Crystal & Space group & Theory & Remark & Result \\
\hline
monoclinic Cd₂O₃Sr & #9 & ML-r2SCAN & without LO-TO splitting & highest zone-center phonon 492 cm-1 \\
PbTiO₃/BiScO₃ heterojunction, (001) orientation, at the in-plane lattice constant of LaAlO₃ & - & an ML model of a dielectric-dependent hybrid + spin-orbit coupling & this method failed a lab check & hole barrier from the first layer into the second 0.18 eV \\